Surrogate-model predictions

Within ML-HSE06, As on Si's site next to interstitial Cu in zinc-blende SiGe (F-43m) (an ordered alloy) is found to have an energy lowering upon pairing, As_Si(+1) + Cu_i(-1) → As_Si–Cu_i(0) of 0.55 eV. Within ML-predicted HSE06, the C_In-Si_In complex in bixbyite In2O3 is found to have a binding energy (positive if they attract) (C_In(+2) + Si_In(+1) → C_In–Si_In(+3)) of 0.82 eV. Within ML-predicted HSE06, the N_O-V_O pair in wurtzite BeO is found to have a binding energy with pair and constituents neutral of 2.22 eV. Within surrogate HSE06, the N_C-S_C complex in zinc-blende SiC is found to have an energy released by the reaction N_C(+1) + S_C(+2) + e⁻ → N_C–S_C(+2) of -0.48 eV. The Ga_C-Mg_C pair in cubic diamond (C) was studied in estimated HSE06, where its fixed-charge binding energy for Ga_C(-1) + Mg_C(0) → Ga_C–Mg_C(-1) equals 3.91 eV. An yttrium atom occupying a tungsten site paired with a sulfur vacancy in bulk 2H-WS2 was studied in ML-HSE06, where its binding energy in the neutral charge state equals 1.01 eV. A single Be interstitial next to Co on the Ge sublattice in diamond-cubic Ge was studied in ML-estimated HSE06, where its complex binding energy for total charge -1 equals 0.73 eV. Within estimated HSE06, a hafnium atom occupying a gallium site next to a scandium atom occupying a gallium site in β-Ga2O3 is found to have a pair binding energy at total charge +1 of 0.09 eV. The Cu_Zn substitutional defect with a single C atom replacing Zn as its nearest neighbour in wurtzite ZnO (P63mc) was studied in ML-HSE06, where its E_B (neutral) equals 0.8 eV. Within ML-HSE06, a complex of substitutional Zn on the Al sublattice and interstitial Al in α-Al2O3 is found to have a complex binding energy for total charge -2 of 0.47 eV. A complex of Re replacing a Si atom and a H atom at an interstitial site in alpha-quartz SiO2 (P3221) was studied in ML-predicted HSE06, where its defect-pair binding energy for Re_Si(-1) + H_i(-1) → Re_Si–H_i(-2) equals 0.06 eV. A complex of a Li_Al substitution and interstitial Fe in wurtzite AlN (P63mc) was studied in ML-HSE06, where its binding energy for Li_Al(-2) + Fe_i(0) → Li_Al–Fe_i(-2) equals 0.59 eV. The Ga_Zr-K_Zr complex in monoclinic ZrO2 (P21/c) was studied in ML-HSE06, where its binding energy for Ga_Zr(-1) + K_Zr(+1) → Ga_Zr–K_Zr(0) equals 1.77 eV. Interstitial nitrogen paired with a sodium interstitial in zinc-blende CdTe was studied in ML-predicted HSE06, where its binding energy (positive if they attract) (Fermi level at the conduction band's bottom) equals 0.69 eV. Within ML-HSE06, the K_Ge-N_O pair in quartz-type GeO2 is found to have a binding energy associated with K_Ge(-3) + N_O(0) → K_Ge–N_O(-3) of 0.17 eV. A Ca_In substitution next to tellurium substituting for arsenic in CuAu-I ordered InGaAs2 (an ordered alloy) was studied in ML-estimated HSE06, where its pair binding energy for a Fermi level at the conduction band's bottom equals 0.41 eV.